formula, symmetry, system, method, lattice thermal conductivity [W/(m K)]
HoNaSe2, R-3m, 300 K, ML-r2SCAN+rVV10, 4.0